Q: What does ML-HSE06 give for Ba6PdO8 (Fm-3m)?
A: The ε_∞ is 3.90.

Task: estimate the ML-HSE06 result for RbTh2Sb3 (P-3m1).
Answer: ε_∞ 11.4